Estimated by a model fitted to DFT

When diffusing Nb interstitials in charge state 0 in GaAs (zinc-blende) is calculated with ML-r2SCAN, the activation energy for migration is 1.48 eV.
We ran estimated r2SCAN on the Be interstitial, q = +2 in AlAs (F-43m) (zinc-blende) and found that its hopping barrier for long-range diffusion is 0.49 eV.
We ran estimated r2SCAN on Ti_Si with a neighbouring V_Si in NiSi2 (Fm-3m) (fluorite-type) and found that its long-range migration barrier is 1.81 eV.
When interstitially diffusing Fe [+3] in ZnTe (F-43m) (zinc-blende) is calculated with surrogate r2SCAN, the diffusion barrier is 0.73 eV.
When W migration by the interstitial mechanism in ZnS (F-43m) (zinc-blende, charge +6) is calculated with ML-r2SCAN, the migration barrier is 2.26 eV.
We ran surrogate r2SCAN on the +4 state of the interstitial Mn atom in HfSiO4 (zircon-type) and found that its diffusion barrier is 0.84 eV.
We ran ML-HSE06 on the +2 state of the Ru interstitial in ZnSe (F-43m) (zinc-blende) and found that its migration barrier is 1.07 eV.
When mobile interstitial Ru [0] in InP (zinc-blende) is calculated with ML-HSE06, the migration barrier is 0.97 eV.
When Ge_int carrying total charge +2 in ZrSiO4 (zircon-type) is calculated with ML-estimated r2SCAN, the migration barrier is 0.6 eV.
We ran estimated r2SCAN on vacancy-assisted S on F sites (with V_F) in the 0 charge state in orthorhombic YF3 and found that its activation energy for migration is 1.16 eV.
When mobile interstitial Al in charge state 0 in C (diamond-cubic) is calculated with surrogate r2SCAN, the diffusion barrier is 1.42 eV.
We ran surrogate r2SCAN on the Ba_Ti-V_Ti pair [-6] in TiO2 (rutile) and found that its migration energy is 2.17 eV.
When the 0 state of W in interstitial configuration in Si2N2O (orthorhombic) is calculated with ML-estimated r2SCAN, the activation energy for migration is 0.89 eV.
When Se on O moving with a neighbouring V_O, q = +2 in Al2O3 (R-3c) (corundum) is calculated with surrogate r2SCAN, the migration barrier is 2.72 eV.
We ran estimated r2SCAN on Pd migration by the interstitial mechanism in Ga2O3 (C2/m) (β-phase, charge +2) and found that its hopping barrier for long-range diffusion is 0.86 eV.
When Ti on C moving with a neighbouring V_C carrying total charge -1 in 3C-SiC is calculated with surrogate HSE06, the kinetic barrier to long-range diffusion is 5.05 eV.
We ran surrogate r2SCAN on N migration by the interstitial mechanism in Cu2O (Pn-3m) (cuprite, charge -3) and found that its migration energy is 1.09 eV.
When Ag migration by the interstitial mechanism in HfO2 (P21/c) (monoclinic, charge 0) is calculated with ML-predicted r2SCAN, the rate-limiting migration barrier is 1.86 eV.
When interstitial Ni in charge state +2 in SrTiO3 (I4/mcm) (tetragonal) is calculated with estimated r2SCAN, the diffusion barrier is 1.99 eV.
When Si_i in charge state +4 in GaP (zinc-blende) is calculated with surrogate r2SCAN, the migration barrier is 1.66 eV.
We ran ML-r2SCAN on Hf on interstitial sites with charge +4 in Ge (diamond-cubic) and found that its migration energy is 1.48 eV.
We ran ML-estimated r2SCAN on the +1 state of the interstitial N atom in GaSb (F-43m) (zinc-blende) and found that its diffusion barrier is 0.73 eV.
We ran ML-r2SCAN on Pt_Ta + V_Ta complex in rock-salt TaC and found that its diffusion barrier is 4.55 eV.
We ran ML-estimated r2SCAN on Zn(Si) diffusing via V(Si) carrying total charge +1 in Si (diamond-cubic) and found that its hopping barrier for long-range diffusion is 1.23 eV.